Machine-learning estimates, not calculations

## zinc-blende GaP (space group F-43m), Nb on Ga's site next to interstitial Mn
surrogate DFT-HSE06 results
remark: shallow levels aren't counted
E(0/-) - E_VBM: 1.89 eV

## InGaZnO4 (space group P2/m), Li on Ga's site next to Zr on In's site, an ordered alloy
ML-DFT-HSE06 results
remark: shallow levels aren't counted
E(+/0) - E_VBM: 0.46 eV

## rhombohedral LaAlO3 (space group R-3c), C on Al's site next to S on O's site
surrogate DFT-HSE06 results
remark: shallow levels aren't counted
E(7+/5+) - E_VBM: 0.3 eV

## cubic boron nitride, Y–Na defect pair (Y_B–Na_i)
ML-estimated DFT-HSE06 results
remark: shallow levels aren't counted
E(+/0) - E_VBM: 5.28 eV

## monoclinic ZrO2 (space group P21/c), La on Zr's site next to interstitial Cl
surrogate DFT-HSE06 results
remark: shallow levels aren't counted
E(3+/2+) - E_VBM: 0.09 eV

## MgO (magnesium monoxide) (space group Fm-3m, No. 225), C–vacancy defect pair (C_O–v_Mg)
estimated DFT-HSE06 results
remark: shallow levels aren't counted
E(2+/+) - E_VBM: 2.25 eV

## zircon (ZrSiO4), vacancy–K defect pair (v_Si–K_i)
ML-predicted DFT-HSE06 results
remark: shallow levels aren't counted
E(0/3-) - E_VBM: 2.58 eV

## sinoite (disilicon dinitride oxide), F–Zn defect pair (F_N–Zn_Si)
ML-predicted DFT-HSE06 results
remark: shallow levels aren't counted
E(+/0) - E_VBM: 1.09 eV

## corundum (aluminum(III) oxide), vacancy–K defect pair (v_Al–K_i)
ML-predicted DFT-HSE06 results
remark: shallow levels aren't counted
E(-/2-) - E_VBM: 1.71 eV

## zinc-blende aluminium arsenide, Na–vacancy defect pair (Na_Al–v_Al)
ML-estimated DFT-HSE06 results
remark: shallow levels aren't counted
E(-/2-) - E_VBM: 1.1 eV

## baddeleyite-type hafnium(IV) oxide, Fe–vacancy defect pair (Fe_Hf–v_O)
ML-predicted DFT-HSE06 results
remark: shallow levels aren't counted
E(+/0) - E_VBM: 2.51 eV

## CaF2 (calcium difluoride) (space group Fm-3m, No. 225), N–C defect pair (N_F–C_i)
ML-predicted DFT-HSE06 results
remark: shallow levels aren't counted
E(0/-) - E_VBM: 6.14 eV

## HfSiO4 (hafnium(IV) silicate) (space group I41/amd, No. 141), Cu–Cl defect pair (Cu_Si–Cl_i)
estimated DFT-HSE06 results
remark: shallow levels aren't counted
E(+/0) - E_VBM: 1.1 eV

## 4H-SiC (space group P63mc), Mg on C's site next to N on C's site
ML-predicted DFT-HSE06 results
remark: shallow levels aren't counted
E(+/0) - E_VBM: 1.11 eV

## HfZrO4 (hafnium zirconate) (space group Pc, No. 7), C–La defect pair (C_Hf–La_Hf), long-range-ordered alloy
ML-DFT-HSE06 results
remark: shallow levels aren't counted
E(+/0) - E_VBM: 0.9 eV

## rutile tin(IV) oxide, Sb–Cr defect pair (Sb_Sn–Cr_i)
ML-DFT-HSE06 results
remark: shallow levels aren't counted
E(4+/3+) - E_VBM: 1.09 eV